Task: estimate the ML-r2SCAN+rVV10 result for a-SiBC (atomic ratio Si:B:C = 35:23:42, mass density 2.112 g cm⁻³) (remark: a learned potential made the glass).
Answer: modulus of elasticity 165 GPa